Machine-learning estimates, not calculations

When cubic Ge(100) covered by rhombohedral NaYS$_{2}$(0001) is calculated with surrogate r2SCAN+rVV10, the work of separation is 0.5 J/m².

When Cmcm ZrGe2(010) on Pnma CuSbS2(100) is calculated with surrogate r2SCAN+rVV10 (remark: this method failed a lab check: work of separation), the work of separation is 1.9 J/m².

When α-Pt$_{2}$Si(112) covered by rhombohedral Ti$_{5}$Al$_{2}$C$_{3}$(0001) is calculated with surrogate r2SCAN+rVV10, the work of separation is 4.5 J/m².

We ran surrogate r2SCAN+rVV10 on tetragonal GeO$_{2}$(101) covered by P-AuBr(001) and found that its work of separation is 0.2 J/m².

We ran surrogate r2SCAN+rVV10 on cubic Rb$_{2}$O(100) covered by cubic Laves phase ScNi$_{2}$(100) (remark: this method failed a lab check: work of separation) and found that its work of separation is 2.1 J/m².

When cubic GaAs(110) covered by trigonal CdAs$_{2}$O$_{6}$(10$\bar{1}$2) is calculated with surrogate r2SCAN+rVV10, the work of separation is 0.7 J/m².

When tetragonal Ta$_{2}$Se(001) covered by orthorhombic PdGe(111) is calculated with surrogate r2SCAN+rVV10, the work of separation is 1 J/m².

We ran surrogate r2SCAN+rVV10 on hexagonal WC(10$\bar{1}$1) covered by orthorhombic ZrTe$_{5}$(010) and found that its work of separation is 1.6 J/m².

We ran surrogate r2SCAN+rVV10 on hexagonal YCuO$_{2}$(10$\bar{1}$0) covered by cubic RbI(100) and found that its work of separation is 0.4 J/m².

When cubic C(110) covered by tetragonal ZrO$_{2}$(100) is calculated with surrogate r2SCAN+rVV10, the work of separation is 1.6 J/m².

We ran surrogate r2SCAN+rVV10 on monoclinic Ta$_{6}$S(001) covered by hexagonal Pd$_{2}$Si(11$\bar{2}$1) and found that its work of separation is 4.3 J/m².

When tetragonal NiF$_{2}$(100) covered by body-centered tetragonal In(001) is calculated with surrogate r2SCAN+rVV10 (remark: this method failed a lab check: work of separation), the work of separation is 0.4 J/m².